Compound; Symmetry; Functional; Result
orthorhombic Sr2SiSe4; Ama2, #40; ML-r2SCAN and r2SCAN+rVV10; electronic permittivity 5.12
monoclinic Ba2MgWO6; Pm, #6; ML-r2SCAN; electronic permittivity by r2SCAN 4.18